Rough figures, taken from calculations and perturbed at random

When ruthenium diffusing interstitially in HfO2 in P2_1/c, No. 14 (monoclinic, q=+1, unpaired electrons: 1) is calculated with approximate DFT (r2SCAN), the migration barrier in the (1 0 0) plane is 3.66 eV.